Estimates, from a fitted model

Table. ML-estimated melting point [kelvins].
MgSi2: 1116
Gd6 Nb1 Ru2: 1204
Ce4 P3: 2080
B1 Zr1 (Cmcm, No. 63): 2532
Ag2ZnGeS4: 1175
Cr1 Ge1 Mg1: 1273
Ca3Hg: 1009
Ba1 O1 Zr3: 1761
Rb3EuBr6: 924
Co2 Cr3 Ga2 Ge2: 1280
Br5 Gd1 Rb2: 912
F10 Na1 Nb1 O1 W1: 575
Cu(RuO4)2: 604
Cs3 F7 Ga1 Rb1: 987
La1 Pd2: 1627
S2 Y1 (P6/mmm, No. 191): 1733